All values below are estimates from a machine-learned model of what the named method would give, not calculations or measurements. Some random noise has been added.

The value we adopt for the estimated r2SCAN work of separation of Os(0001) on CrB-type VB(111) with an amount of H equivalent to 0.81 ML trapped beneath the film (remark: not checked against measurements) is 2.5 J/m2.
Checked the estimated r2SCAN relaxed film-substrate work of separation for an interface holding C at a dose of 3.7e14 cm^-2 between Y(0001) and Ta-ended Ta2B(001) (CuAl2 structure) (remark: not checked against measurements) and got 3.11 J/m².
Next is an interface holding O at an areal density of 5.5 nm^-2 between Pb(111) and Ti-ended 211 MAX-type Ti2AlC(0001) (remark: not checked against measurements), where estimated r2SCAN puts the work of separation (relaxed, with the impurity staying on whichever surface gives the lower energy) at about 0.88 J/m².
Our estimated r2SCAN+rVV10 estimate of the relaxed work of separation (cost per unit area of detaching the film, with the impurity on the more favourable face) for CuAu(101) on YOF(0001) (rhombohedral oxyfluoride structure) with 12.9 atoms of H per square nanometre between them (remark: this method failed a lab check: a work of adhesion's change between two substrates) is 0.5 J/m2.
Turning to LaB6(111) (calcium hexaboride structure) covered first with H impurities at 1.2e15 cm⁻² and then with K(110) (remark: not checked against measurements), the estimated r2SCAN relaxed separation work (lower of the values for leaving the impurity on the film or on the substrate) amounts to 0.5 J/m2.
In estimated r2SCAN, the separation energy per unit area (after relaxation, impurity kept on the side that minimizes the energy) associated with rutile-type MgF2(110) covered first with an amount of O equivalent to 0.75 ML and then with Al(111) (remark: not checked against measurements) is 0.44 J/m2.
For the relaxed work of adhesion for W(110) in contact with TaN-ended tungsten carbide-type TaN(10-11) across an interface containing 0.92 ML of Mg (remark: not checked against measurements), the estimated r2SCAN value is 2.5 J/m2.
The estimated r2SCAN+rVV10 number for the work of separation (relaxed separated slabs minus the joined interface, per unit area, with the impurity on its preferred side) of the interface between Ru(0001) and B-ended NbB2(0001) (aluminium diboride structure) containing a sheet density of 3.4e14 N atoms per cm² (remark: this method has passed no lab check, and failed one on pairs that react) is 3.5 J/m2.
Method: estimated r2SCAN+rVV10; property: relaxed separation work; structure: a film of Pd(111) on ZnO(10-10) (wurtzite structure) with an amount of S equivalent to 1/2 ML at the interface (remark: this method failed a lab check: a work of adhesion's change between two substrates); value: about 0.7 J/m².
The estimated r2SCAN+rVV10 data give the relaxed separation work for Li(110) on ζ-Fe2N-type Mo2C(111) with a sheet density of 8.2e14 H atoms per cm² where the two meet (remark: this method has passed no lab check, and failed one on pairs that react) as 2.66 J/m2.
The estimated r2SCAN+rVV10 functional places the work of separation after relaxation for the Ir(111)/baddeleyite-type ZrO2(001) interface with 1.2e15 H atoms per square centimetre (remark: this method failed a lab check: a work of adhesion's change between two substrates) at about 0.8 J/m2.
With exchange and correlation described by estimated r2SCAN+rVV10, the relaxed interfacial work of separation for an overlayer of Nb(110) on wurtzite-type GaN(10-10) with Cr impurities at 3.0e14 cm⁻² at the buried interface (remark: this method failed its lab check) is 3.02 J/m2.
We consider the Ru(0001)/PbO(001) (litharge structure) junction incorporating F at an areal density of 7.4 nm^-2 (remark: this method failed a lab check: a work of adhesion's change between two substrates), for which the estimated r2SCAN+rVV10 relaxed work of separation (cost per unit area of detaching the film, with the impurity on the more favourable face) is about 1.21 J/m².
Based on estimated r2SCAN+rVV10, the work of separation (relaxed separated slabs minus the joined interface, per unit area, with the impurity on its preferred side) for Au(111)/SrO-ended SrTiO3(001) (cubic perovskite structure) with 4.4 atoms of S per square nanometre between film and substrate (remark: this method failed a lab check: a work of adhesion's change between two substrates) is estimated at about 0.6 J/m².
We consider Cu(111) in contact with Si-ended W5Si3(110) (W5Si3 structure) across an interface containing a sheet density of 9.7e14 O atoms per cm² (remark: not checked against measurements), for which the estimated r2SCAN relaxed work of separation (impurity left on the energetically preferred surface) is 0.11 J/m².
